# Surrogate-model predictions for materials that may not exist

crystal	symmetry	system	functional	remark	result
Mg7Ca25O32	Fmmm, no. 69	-	ML-r2SCAN meta-GGA	-	optical dielectric constant 3.38
ZnCdO2	Pmn21, no. 31	O-on-Cd antisite	ML-r²SCAN+rVV10 with HSE06 band edges	further charges may be stable	ε(+/0) − Ev 0.76 eV
amorphous Cu61Fe20B15P4	-	-	ML-r2SCAN meta-GGA	a learned potential made the glass; the modulus is about 15% above a fully relaxed glass's	Young's modulus of elasticity 109 GPa
AuBa6O8	C2/m, no. 12	-	ML-r2SCAN meta-GGA	-	K0 74 GPa
Pmn21 Cu2MgSiS4(010) on Fm-3m Xe(111)	-	-	ML-r²SCAN+rVV10 with HSE06 band edges	-	valence band offset Ev(Cu2MgSiS4) − Ev(Xe) 2.21 eV
RuCaGe	P4/nmm, no. 129	-	ML-r2SCAN meta-GGA	-	shear modulus 43.9 GPa
(100)-oriented MnThAsN surface	P4/nmm, no. 129	-	ML-r²SCAN+rVV10	-	ionization potential 3.70 eV
Hf2MgBaTe2S4	Pmn21, no. 31	-	ML-HSEsol	-	total (electronic + ionic) dielectric constant 27.7
P21/m V2O5(001)/Fm-3m RbI(100) interface	-	-	ML-r²SCAN+rVV10 with HSE06 band edges	-	valence band offset Ev(V2O5) − Ev(RbI) -2.31 eV
ScGa3 on InP(001)	-	-	ML-r2SCAN meta-GGA	-	interface energy 0.14 J/m²
Fm-3m HoS(100)/R-3m B(11-20)	-	-	ML-r²SCAN+rVV10 with HSE06 band edges	this method failed a lab check; 4f levels left out	electron Schottky barrier 1.76 eV
CaLa4Au5	P4/mmm	(101) surface	ML-r2SCAN meta-GGA	-	vacuum work function 2.88 eV